Machine-learning estimates, not calculations

estimated r2SCAN+rVV10 run on NaCl-type PaAs (100)/orthorhombic Y3Ge5 (001) interface finished: interface separation energy = 1.55 J/m²
estimated r2SCAN+rVV10 run on B2 NdZn (111)/orthorhombic P (010) interface (remark: this method failed a lab check: work of separation) finished: interface separation energy = 2.05 J/m²
estimated r2SCAN+rVV10 run on W-terminated W2B (001)/Ir (001) interface (remark: this method has passed no lab check, and failed one on pairs that react) finished: work of interfacial separation per unit area = 7.08 J/m²
estimated r2SCAN+rVV10 run on orthorhombic FeAl3Si2 (001)/cubic BaO (100) interface (remark: this method failed a lab check: work of separation) finished: interface separation energy = 1.36 J/m²
estimated r2SCAN+rVV10 run on D8m W5Si3 (110)/cubic SrTl (110) interface finished: interface separation energy = 2.09 J/m²
estimated r2SCAN+rVV10 run on 3R-CuCrO2 (1-102)/zircon-type ZrSiO4 (110) interface finished: interface separation energy = 1.11 J/m²
estimated r2SCAN+rVV10 run on N-terminated ε-TaN-type TaN (11−21)/RuAl (110) interface (remark: this method has passed no lab check, and failed one on pairs that react) finished: work of interfacial separation per unit area = 3.32 J/m²
estimated r2SCAN+rVV10 run on trigonal CaCd2Sb2 (01-11)/tetragonal CdZnTe2 (001) [zincblende (100)] interface finished: interface separation energy = 0.28 J/m²
estimated r2SCAN+rVV10 run on cubic CoSi2 (111)/Td-TaIrTe4 (001) interface finished: interface separation energy = 0.58 J/m²
estimated r2SCAN+rVV10 run on orthorhombic BaPd (010)/cubic CoSi2 (111) interface finished: interface separation energy = 1.58 J/m²
estimated r2SCAN+rVV10 run on Fm-3m ZrO2(111) on Fm-3m Rb2PbCl6(111) finished: interface separation energy = 0.37 J/m²
estimated r2SCAN+rVV10 run on orthorhombic ZnGeN2 (010)/tetragonal CaMoO4 (001) interface finished: interface separation energy = 1.7 J/m²
estimated r2SCAN+rVV10 run on trigonal Sb2Te (0001)/cubic LiZn (111) interface finished: interface separation energy = 1.02 J/m²
estimated r2SCAN+rVV10 run on orthorhombic V6Si5 (011)/tetragonal PdHg (110) interface finished: interface separation energy = 2.49 J/m²
estimated r2SCAN+rVV10 run on tetragonal YB4 (110)/cubic PbTiO3 (100) interface (remark: this method failed a lab check: work of separation) finished: interface separation energy = 2.77 J/m²
estimated r2SCAN+rVV10 run on cubic PrB6 (111)/tetragonal FeNi (001) interface finished: interface separation energy = 3.03 J/m²
estimated r2SCAN+rVV10 run on cubic NiAl (110)/cubic Co3O4 (110) interface (remark: this method failed a lab check: work of separation) finished: interface separation energy = 2.27 J/m²
estimated r2SCAN+rVV10 run on I4/mmm Dy2O2Te(101) on P63mc MgTe(10-10) finished: interface separation energy = 0.65 J/m²
estimated r2SCAN+rVV10 run on full-Heusler Co2MnAl (111)/CsCl-type PrMg (110) interface finished: interface separation energy = 3.21 J/m²
estimated r2SCAN+rVV10 run on Cmcm ScSi(010) on I4/mcm Ni2B(110) finished: interface separation energy = 3.84 J/m²
estimated r2SCAN+rVV10 run on P21/m TaSe3(001) on Pn-3m Ag2O(100) (remark: this method failed a lab check: work of separation) finished: interface separation energy = 0.93 J/m²
estimated r2SCAN+rVV10 run on Fm-3m NdSb(100) on I41md NbP(101) finished: interface separation energy = 1.75 J/m²
estimated r2SCAN+rVV10 run on Fm-3m ThN(100) on P-42m AgIn5Se8(001) (remark: this method failed a lab check: work of separation) finished: interface separation energy = 1.52 J/m²
estimated r2SCAN+rVV10 run on face-centered cubic Ni (111)/rhombohedral MgTiO3 (01-12) interface (remark: this method failed a lab check: work of separation) finished: interface separation energy = 1.41 J/m²